Within ML-r2SCAN, ScSiW3 in P4/nmm, no. 129 is found to have a mean atomic volume of 17 Å³ per atom.
Ga2S11Ti3Tl6 in Cc, no. 9 was studied in ML-r2SCAN, where its mean atomic volume equals 26 Å³ per atom.
Within ML-r2SCAN+U+rVV10, Cl4FrMnTl in P21/m, no. 11 is found to have a mean atomic volume of 32 Å³ per atom.
AgCrCuGa in F-43m, no. 216 was studied in ML-r2SCAN, where its mean atomic volume equals 15 Å³ per atom.
Within ML-PBEsol, Re4FeAlB2 in C2 is found to have a mean atomic volume of 12 Å³ per atom.
Within ML-r2SCAN+rVV10, CsAg2InCl6 in R3 is found to have a mean atomic volume of 27 Å³ per atom.
BiRbSSe in R3m, no. 160 was studied in ML-r2SCAN, where its mean atomic volume equals 30 Å³ per atom.
As2BFe6 in P1, no. 1 was studied in ML-r2SCAN, where its mean atomic volume equals 12 Å³ per atom.